Surrogate-model predictions

ML-predicted HSE06 gives the complex formed by a substitutional N impurity at the O site and a N interstitial in monoclinic HfO2 (remark: shallow levels aren't counted) a charge-state transition level (0/2-) under the CBM of 2.34 eV. estimated HSE06 predicts that the complex formed by a substitutional F impurity at the O site and a Ni interstitial in theta-Al2O3 (remark: shallow levels aren't counted) has a charge-state transition level (+/-) under the CBM of 0.83 eV. ML-estimated HSE06 predicts that the complex formed by a substitutional Ga impurity at the Mo site and a substitutional Nb impurity at the Mo site in 2H-MoS2 (remark: shallow levels aren't counted) has a charge-state transition level (0/-) under the CBM of 1.33 eV.